compound	symmetry	case	theory	result
Mn2GaMoO6 (manganese gallium molybdenum oxide)	R3, rhombohedral	-	ML-r2SCAN+U	hole effective mass 4 m₀
K2MoO4 (potassium molybdenum oxide)	Fd-3m, cubic	(110)-oriented surface	ML-r²SCAN	surface formation energy 0.4 J m⁻²